Estimates, from a fitted model

Nb4HCl6 has an ML-estimated volume per atom that is 19.53 Å³.
AgTe6 has an ML-estimated bulk modulus that is 25.8 GPa.
RbBi(SeO3)2 has an ML-estimated band gap that is 3.6 eV.
Co71P29 (Pm-3m) has an ML-estimated shear wave velocity that is 3181 m/s.
Na2BaSiSe4 has an ML-estimated band gap that is 3.0 eV.
HfSrS has an ML-estimated Debye temperature θ_D that is 230 K.
Al6.9In0.1Sb3As4 has an ML-estimated band gap that is 1.9 eV.
CeZr4Si5 has an ML-estimated Debye temperature θ_D that is 500 K.
MgAs2Te has an ML-estimated band gap that is 0.37 eV.
Ba2MgBe3B6H30 has an ML-estimated enthalpy of formation that is -0.38 eV/atom.
LiNb2PO8 has an ML-estimated volume per atom that is 12.53 Å³.
TbTa2Ge2 has an ML-estimated hardness H that is 504 HV.
HoGdO3 has an ML-estimated melting point T_m that is 2512 K.
Gd1.85Sc2.15S6 has an ML-estimated band gap that is 2.1 eV.
K3Ag9(PO4)4 has an ML-estimated band gap that is 2.7 eV.
AgMgInS3 has an ML-estimated hardness H that is 201 HV.